PtSc7Mo12O48 (space group P1, triclinic) by ML-DFT-r2SCAN => electron effective mass m* 10.7 m_0
Sr4Mn3HfO10 (space group Pm, monoclinic) by ML-r²SCAN+U => electron effective mass m* 0.81 m_0
CdGa10O16 (space group R3m, rhombohedral) by ML-DFT-r2SCAN => electron effective mass m* 0.253 m_0
KAl5S8 (space group Cm, monoclinic) by ML-DFT-r2SCAN => electron effective mass m* 0.63 m_0
Sr6Sb2AsP (space group P-6m2, hexagonal) by ML-r²SCAN+rVV10 => electron effective mass m* 0.258 m_0
Na12UN6 (space group R-3, rhombohedral) by ML-DFT-r2SCAN => electron effective mass m* 0.57 m_0
SrSi2S5 (space group R-3c, rhombohedral) by ML-r²SCAN+rVV10 => electron effective mass m* 1.31 m_0
Sr4NiTc2O12 (space group R-3m) by ML-r²SCAN+U => electron effective mass m* 2.8 m_0